# Neural-network predictions for possibly hypothetical materials

Crystal, Space group, Functional, Bulk modulus B [GPa]
In2TiRh3, Immm, ML-r2SCAN meta-GGA, 169